Compound & Space group & Case & Functional & Remark & Result \\
\hline
HfC & P$\bar{6}$m2 & - & ML-r²SCAN, quasi-harmonic to first order & - & mean linear thermal expansion at 300 K by r2SCAN 5.2 10⁻⁶/K \\
Au(111) on CaSnO3(001) (orthorhombic perovskite structure) & - & - & ML-r²SCAN+rVV10 & this method failed a lab check & work of separation 0.93 J/m² \\
Ta$_{2}$B/AlGaN$_{2}$(0001) interface & - & - & ML-r2SCAN & - & interface energy 1.38 J/m² \\
ZnCoF$_{4}$ & I4$_{1}$md & - & ML-r²SCAN+U & - & hole mass 17.3 m_e \\
Zr$_{3}$Co$_{3}$BSb$_{2}$ & Pna2$_{1}$ & Co_Zr–Zr_Co double antisite, charge: 0 & ML-r2SCAN & - & energy to exchange two nearby atoms 3.32 eV \\
Zn0.5625Cd0.4375Se/MgS on Ge(110) & - & - & ML-HSE06 with spin–orbit coupling & this method failed a lab check & hole barrier from the first layer into the second 1.74 eV \\
AuSO$_{4}$ & P$\bar{1}$ & - & ML-r²SCAN and r²SCAN+rVV10 & - & static permittivity 7.4 \\
Co2NbSn & Fm-3m & - & ML-PBEsol & - & resistivity at 300 K 71 μΩ cm \\